Learned estimates of DFT results for materials that may not exist (not simulated directly):

We ran ML-r²SCAN on tetragonal La2Ru4As3Hf (P-4m2) and found that its electronic density of states N(EF) with SO coupling is 0.438 per eV per atom.
We ran ML-r²SCAN on tetragonal La2IrAu3In4 (P-4m2) and found that its electronic density of states N(EF) with SO coupling is 0.591 per eV per atom.